ML-DFT-r2SCAN predicts that non-crystalline Ta<sub>2</sub>O<sub>5</sub>-Ga<sub>2</sub>O<sub>3</sub>-SrO (molar ratio 53.6:28.2:18.2) (remark: a learned potential made the glass) has a ΔE<sub>f</sub> of -2.82 eV/atom.

ML-DFT-r2SCAN gives amorphous Mg59Si41 oxynitride with 20% N (remark: a learned potential made the glass) a ΔE<sub>f</sub> of -2.52 eV/atom.

ML-DFT-r2SCAN gives non-crystalline Si<sub>0.93</sub>Mg<sub>0.07</sub>O<sub>0.96</sub>N<sub>0.64</sub> (remark: a learned potential made the glass) a ΔE<sub>f</sub> of -2.06 eV/atom.

ML-r2SCAN+D3 gives non-crystalline Se<sub>68</sub>Sb<sub>15</sub>Ga<sub>12</sub>As<sub>5</sub> (remark: a learned potential made the glass) a ΔE<sub>f</sub> of -0.22 eV/atom.

ML-r2SCAN+D3 predicts that non-crystalline As<sub>69</sub>Se<sub>31</sub> (remark: a learned potential made the glass) has a ΔE<sub>f</sub> of 0.06 eV/atom.

ML-DFT-r2SCAN gives amorphous Al62Ta38 oxynitride with 20% N (remark: a learned potential made the glass) a ΔE<sub>f</sub> of -2.60 eV/atom.

ML-r2SCAN+D3 predicts that non-crystalline Se<sub>62</sub>Ge<sub>27</sub>As<sub>11</sub> (remark: a learned potential made the glass) has a ΔE<sub>f</sub> of -0.13 eV/atom.

ML-DFT-r2SCAN predicts that non-crystalline Si<sub>0.6</sub>Al<sub>0.4</sub>O<sub>0.98</sub>N<sub>0.55</sub> (remark: a learned potential made the glass) has a ΔE<sub>f</sub> of -2.24 eV/atom.

ML-DFT-r2SCAN predicts that non-crystalline Al<sub>2</sub>O<sub>3</sub>-Ta<sub>2</sub>O<sub>5</sub>-SiO<sub>2</sub> (molar ratio 54.3:18.1:27.6) (remark: a learned potential made the glass) has a ΔE<sub>f</sub> of -3.04 eV/atom.

ML-r2SCAN+D3 predicts that non-crystalline S<sub>72</sub>Te<sub>12</sub>Ge<sub>10</sub>As<sub>6</sub> (remark: a learned potential made the glass) has a ΔE<sub>f</sub> of -0.03 eV/atom.

ML-DFT-r2SCAN predicts that amorphous As81Al19 oxide (remark: a learned potential made the glass) has a ΔE<sub>f</sub> of -2.07 eV/atom.

ML-DFT-r2SCAN predicts that non-crystalline SrO-SiO<sub>2</sub>-La<sub>2</sub>O<sub>3</sub> (molar ratio 56.8:37.9:5.3) (remark: a learned potential made the glass) has a ΔE<sub>f</sub> of -3.23 eV/atom.